# Machine-learning estimates for known or invented materials (not simulated directly)

Formula & Symmetry & Case & Theory & Remark & Result \\
\hline
Mg$_{13}$Ni$_3$ & #38 & (0 1 0)-oriented surface & ML-DFT-r2SCAN & - & specific surface energy 0.84 J/m² \\
Fr$_2$Be$_3$S$_4$ & #72 & S$_{\mathrm{Fr}}$ & ML-r2SCAN+rVV10 with HSE06 band edges & further charges may be stable & (0/−1) thermodynamic transition level above the valence band edge 1.27 eV \\
RuRh$_2$Pd & #166 & - & ML-DFT-r2SCAN & - & predicted E$_{gap}$ 0.00 eV \\
FeAgAlF$_6$ & #5 & - & ML-r2SCAN+U and HSE06 & - & electronic part of the relative permittivity (ε$_{el}$) 2.16 \\
TmSiSe$_3$ & #148 & neutral v$_{\mathrm{Si}}$, Si-rich & ML-r2SCAN+rVV10 & - & energy of formation 3.00 eV \\
Ni(111) bonded to W$_2$C(111) & - & - & ML-r2SCAN+rVV10 & this method failed a lab check & ideal work of separation 3.96 J/m² \\
Pt5Ge2 & Ibam & - & ML-DFT-PBEsol & - & intrinsic resistivity at 300 K 32.7 micro-ohm cm \\
MgAl$_2$Te$_3$Se & #1 & - & ML-r2SCAN+rVV10 & - & m$_e$* 0.39 m0 \\
MgHgSn$_2$As$_4$ & #82 & Sb$_{\mathrm{Sn}}$, in the growth that favours it most & ML-r2SCAN+rVV10 with HSE06 band edges & further charges may be stable & defect formation energy with E$_F$ halfway between the VBM and CBM 0.38 eV \\
Sc$_3$SiN & #127 & - & ML-DFT-r2SCAN & - & ω$_p$ 3.22 eV \\
glassy Al$_{0.9}$La$_{0.1}$O$_x$N$_y$ (N/(N+O) = 0.43) & - & - & ML-r2SCAN+rVV10 & a learned potential made the glass & elastic modulus (E) 169 GPa \\
Cu2In3Sn & Fmm2 & neutral Sn vacancy, Sn-rich & ML-DFT-r2SCAN & - & energy of formation 0.56 eV \\